Estimated by a model fitted to DFT

| Crystal | Method | Remark | Result |
|---|---|---|---|
| cubic TiRu(110) on top of cubic TaIr3(100) | ML-r2SCAN+rVV10 | - | work of interfacial separation 5.44 J/m² |
| orthorhombic CrB(021) on top of rhombohedral Bi(01-12) | ML-r2SCAN+rVV10 | - | work of interfacial separation 3.12 J/m² |
| rhombohedral Bi3Se4(0001) on top of hexagonal WB2(0001) | ML-r2SCAN+rVV10 | - | work of interfacial separation 3.22 J/m² |
| hexagonal Ti2GaC(0001) on top of cubic Rb2S(110) | ML-r2SCAN+rVV10 | this method failed a lab check: work of separation | work of interfacial separation 1.24 J/m² |
| orthorhombic PtGe2(010) on top of rhombohedral RbTbS2(0001) | ML-r2SCAN+rVV10 | this method failed a lab check: work of separation | work of interfacial separation 0.29 J/m² |
| trigonal Ta2C(01-11) on top of cubic CoSi(111) | ML-r2SCAN+rVV10 | - | work of interfacial separation 4.31 J/m² |
| NbC(110) with an Al(001) overlayer | ML-r2SCAN+rVV10 | this method has passed no lab check, and failed one on pairs that react | work of separation (WoS) 3.35 J/m² |
| hexagonal Cr2AlC(0001) on top of hexagonal Nb4AlC3(0001) | ML-r2SCAN+rVV10 | - | work of interfacial separation 5.33 J/m² |
| hexagonal NiAs(10-10) on top of orthorhombic Zr2Se(110) | ML-r2SCAN+rVV10 | - | work of interfacial separation 3.45 J/m² |
| Pbcn Mo2C(010) on Cmcm NbB(010) | ML-r2SCAN+rVV10 | - | work of interfacial separation 4.9 J/m² |
| orthorhombic YGe3(001) on top of rutile-type RuO2(101) | ML-r2SCAN+rVV10 | - | work of interfacial separation 2.18 J/m² |
| face-centered cubic Au(100) on top of monoclinic TiO(20-1) | ML-r2SCAN+rVV10 | - | work of interfacial separation 2.68 J/m² |
| cubic Ge(110) on top of cubic ScPtSb(110) | ML-r2SCAN+rVV10 | - | work of interfacial separation 1.77 J/m² |
| Pm-3m TbHg(100) on Pm-3m TmMg(100) | ML-r2SCAN+rVV10 | - | work of interfacial separation 2.98 J/m² |
| cubic Sc3InN(100) on top of rhombohedral Ti8C5(01-12) | ML-r2SCAN+rVV10 | - | work of interfacial separation 3.65 J/m² |
| R-3m Bi(0001) on P21/c Ba2Bi2O5(10-1) | ML-r2SCAN+rVV10 | this method failed a lab check: work of separation | work of interfacial separation 0.35 J/m² |
| P4/nmm LaCuOS(102) on I41/a BaWO4(001) | ML-r2SCAN+rVV10 | - | work of interfacial separation 0.75 J/m² |
| Pnma TiB(001) on P63/mmc Lu(0001) | ML-r2SCAN+rVV10 | - | work of interfacial separation 4.13 J/m² |
| face-centered cubic Ac(111) on top of hexagonal Na3Sb(10-10) | ML-r2SCAN+rVV10 | this method failed a lab check: work of separation | work of interfacial separation 0.64 J/m² |
| tetragonal NbRu(110) on top of hexagonal BeO(11-20) | ML-r2SCAN+rVV10 | this method failed a lab check: work of separation | work of interfacial separation 1.4 J/m² |
| Ni(001) on CaCO3(10−14) (calcite structure) | ML-r2SCAN+rVV10 | this method failed a lab check: a work of adhesion's change between two substrates | work of separation (WoS) 0.93 J/m² |
| TaN(10-10) (P-62m) on top of hexagonal Co(10-10) | ML-r2SCAN+rVV10 | - | work of interfacial separation 3.95 J/m² |
| monoclinic MoO2(10-1) on top of face-centered cubic Pd(100) | ML-r2SCAN+rVV10 | - | work of interfacial separation 1.74 J/m² |
| orthorhombic Mo2C(010) on top of cubic ScPt(111) | ML-r2SCAN+rVV10 | - | work of interfacial separation 3.56 J/m² |